ML-r2SCAN predicts that TiMo2N4 (Pc) has a formation energy per atom of -0.97 eV per atom.
ML-r2SCAN+rVV10 with HSE06 band edges predicts that Pd(111) (Fm-3m) on an InN(0001)B (P63mc) substrate, fit 2 (remark: this method failed a lab check) has an n-SBH of -0.47 eV.
ML-r2SCAN+rVV10 predicts that LaMnSe3 (P21/c) has a K0 of 62 GPa.
ML-r2SCAN gives a dilute Pd dopant in columbium an E_sol relative to the pure solute element of -0.89 eV.
ML-r2SCAN+rVV10 predicts that monolayer ZrSe3 on ZrSiS has an unrelaxed W_sep of 0.36 J/m2.
ML-r2SCAN with HSE06 band edges predicts that Pd3B on Ge(111) (remark: this method failed a lab check) has an n-SBH of 0.66 eV.
ML-r2SCAN, from the Fermi surface gives Fe4Ir (Cmme) a mean free-carrier plasma frequency ωpl of 5.09 eV.
ML-r2SCAN predicts that KInF4 (Pnma) has an electron effective mass of 0.63 m_0.